Machine-learning estimates, not calculations

1. quartz (SiO2) (#154), interstitial Li atom neighboring an interstitial N atom (Li_i–N_i): ML-estimated hybrid DFT (HSE06) (remark: shallow levels aren't counted) transition level below conduction band (+1/0) 5.37 eV
2. 2H-WS2 (#194), W-site Al neighboring S-site Si (AlW–SiS): ML-predicted hybrid DFT (HSE06) binding energy (positive if they attract) (Al_W(-2) + Si_S(0) → Al_W–Si_S(-2)) 0.32 eV
3. cuprite Cu2O, Cu-site Ni neighboring an interstitial N atom (Ni_Cu–N_i): ML-predicted hybrid DFT (HSE06) (remark: shallow levels aren't counted) transition level above valence band (0/-1) 1.34 eV
4. h-BN, B-site C neighboring an interstitial Cl atom (C_B–Cl_i): surrogate hybrid DFT (HSE06) (remark: shallow levels aren't counted) transition level above valence band (+1/0) 2.03 eV
5. zincite (ZnO), O-site F neighboring a native O interstitial (F_O–O_i): estimated hybrid DFT (HSE06) binding energy (positive if they attract) (Fermi level at the valence band's top) -0.42 eV
6. wurtzite BeO, O-site F neighboring Be-site Sr (FO–SrBe): ML-predicted hybrid DFT (HSE06) binding energy (positive if they attract) (between neutral defects) 1.65 eV
7. zinc-blende GaAs, Ga-site Sb neighboring a native As interstitial (Sb_Ga–As_i): surrogate hybrid DFT (HSE06) binding energy (positive if they attract) (between neutral defects) 1.38 eV
8. tetragonal ZrO2, migration of the Au interstitial, charge state +3: estimated DFT (r2SCAN) migration barrier 2.16 eV